{"compound": "Zr3TaC4(001) surface", "space_group": "#12", "method": "ML-DFT-r2SCAN", "surface energy [J/m²]": 3.02}
{"compound": "HfN2 (hafnium dinitride)", "space_group": "#140", "system": "(102) surface plane", "method": "ML-r2SCAN+rVV10", "surface energy [J/m²]": 2.20}